Estimates for ideal, clean interfaces

Q: What does ML-r2SCAN+rVV10 give for a tetragonal MoO2(101)/CuAlSe2(103) junction (remark: this method failed a lab check: work of separation)?
A: The ideal work of separation (W_sep) is 1.62 J/m2.

Q: What does ML-r2SCAN+rVV10 give for a ZrGe(010)/Pd16S7(110) junction?
A: The ideal work of separation (W_sep) is 3.26 J/m2.

Q: What does ML-r2SCAN+rVV10 give for a ScB2(11-20)/CaWO4(001) junction (remark: this method failed a lab check: work of separation)?
A: The ideal work of separation (W_sep) is 1.02 J/m2.

Q: What does ML-r2SCAN+rVV10 give for a TaN(10-10) (P-6m2)/PtIn2(110) junction?
A: The ideal work of separation (W_sep) is 1.28 J/m2.

Task: estimate the ML-r2SCAN+rVV10 result for an Al(100)/Ta2Se3(10-1) junction.
Answer: ideal work of separation (W_sep) 0.63 J/m2

Q: What does ML-r2SCAN+rVV10 give for a Bi2Ir2O7(111)/TiAl3(101) junction?
A: The ideal work of separation (W_sep) is 3.67 J/m2.

Task: estimate the ML-r2SCAN+rVV10 result for a ZrSi2(021)/V3B4(001) junction.
Answer: ideal work of separation (W_sep) 4.19 J/m2

Task: estimate the ML-r2SCAN+rVV10 result for P213 RhSi(110) on P6/mmm YSi2(10-11).
Answer: ideal work of separation (W_sep) 1.95 J/m2

Task: estimate the ML-r2SCAN+rVV10 result for I4/mcm W5Si3(110) on R-3m SrZrN2(10-14) (remark: this method failed a lab check: work of separation).
Answer: ideal work of separation (W_sep) 2.05 J/m2

Task: estimate the ML-r2SCAN+rVV10 result for Pt(001)/N-terminated MoN(11−20) (δ-MoN structure) (remark: this method has passed no lab check, and failed one on pairs that react).
Answer: separation work 2.39 J/m2

Q: What does ML-r2SCAN+rVV10 give for a TiAl(101)/Cu2ZnGeSe4(103) junction (remark: this method failed a lab check: work of separation)?
A: The ideal work of separation (W_sep) is 2.16 J/m2.

Task: estimate the ML-r2SCAN+rVV10 result for a PaAs(100)/HfW2(100) junction.
Answer: ideal work of separation (W_sep) 3.14 J/m2

Task: estimate the ML-r2SCAN+rVV10 result for an YZn(111)/MgPd(111) junction.
Answer: ideal work of separation (W_sep) 3.21 J/m2

Task: estimate the ML-r2SCAN+rVV10 result for an Ag(110)/RbTbS2(10-14) junction (remark: this method failed a lab check: work of separation).
Answer: ideal work of separation (W_sep) 0.95 J/m2

Q: What does ML-r2SCAN+rVV10 give for a Sr(10-11)/Y2C3(100) junction?
A: The ideal work of separation (W_sep) is 1.55 J/m2.

Task: estimate the ML-r2SCAN+rVV10 result for P6422 TaSi2(10-10) on P63/mmc AlTi4N3(0001).
Answer: ideal work of separation (W_sep) 4.31 J/m2

Task: estimate the ML-r2SCAN+rVV10 result for Pm-3m YbIn(110) on Fd-3m C(110) (remark: this method failed a lab check: work of separation).
Answer: ideal work of separation (W_sep) 2.89 J/m2

Q: What does ML-r2SCAN+rVV10 give for Fd-3m Fe3O4(100) on R-3m PdCoO2(01-12)?
A: The ideal work of separation (W_sep) is 2.22 J/m2.

Task: estimate the ML-r2SCAN+rVV10 result for a Ti3Se4(11-20)/Nb4N5(100) junction.
Answer: ideal work of separation (W_sep) 1.18 J/m2

Task: estimate the ML-r2SCAN+rVV10 result for a ThRh3(110)/W5Si3(110) junction.
Answer: ideal work of separation (W_sep) 5.06 J/m2

Task: estimate the ML-r2SCAN+rVV10 result for Pb(111)/Sc2Si2O7(110) (thortveitite structure) (remark: this method failed a lab check: a work of adhesion's change between two substrates).
Answer: separation work 0.36 J/m2

Q: What does ML-r2SCAN+rVV10 give for a K2O(111)/SiGe(110) junction?
A: The ideal work of separation (W_sep) is 0.46 J/m2.

Q: What does ML-r2SCAN+rVV10 give for a Ti(10-10)/SrTiO3(110) junction (remark: this method failed a lab check: work of separation)?
A: The ideal work of separation (W_sep) is 2.83 J/m2.

Task: estimate the ML-r2SCAN+rVV10 result for a ZrTe3(10-1)/Ir2P(110) junction.
Answer: ideal work of separation (W_sep) 1.86 J/m2

Task: estimate the ML-r2SCAN+rVV10 result for I4/mmm Ba2ZrS4(001) on Ia-3 Pr2O3(100).
Answer: ideal work of separation (W_sep) 0.93 J/m2

Q: What does ML-r2SCAN+rVV10 give for a NiMnSb(111)/Mg2SiO4(100) junction (remark: this method failed a lab check: work of separation)?
A: The ideal work of separation (W_sep) is 1.26 J/m2.

Q: What does ML-r2SCAN+rVV10 give for an YMg(111)/PtCoO2(01-12) junction?
A: The ideal work of separation (W_sep) is 3.16 J/m2.

Task: estimate the ML-r2SCAN+rVV10 result for a PrHg(111)/NdMg2(111) junction.
Answer: ideal work of separation (W_sep) 2.02 J/m2

Q: What does ML-r2SCAN+rVV10 give for a LaRu2(110)/GeSe(001) junction (remark: this method failed a lab check: work of separation)?
A: The ideal work of separation (W_sep) is 2.04 J/m2.

Q: What does ML-r2SCAN+rVV10 give for a Pd(111)/ThRh3(111) junction?
A: The ideal work of separation (W_sep) is 3.77 J/m2.

Task: estimate the ML-r2SCAN+rVV10 result for Ce(111) on HfO2(110) (polar orthorhombic hafnia structure) (remark: this method failed a lab check: a work of adhesion's change between two substrates).
Answer: separation work 2.03 J/m2

Q: What does ML-r2SCAN+rVV10 give for Cmcm Zr3AlN(001) on R-3m NaTlO2(10-14) (remark: this method failed a lab check: work of separation)?
A: The ideal work of separation (W_sep) is 4.13 J/m2.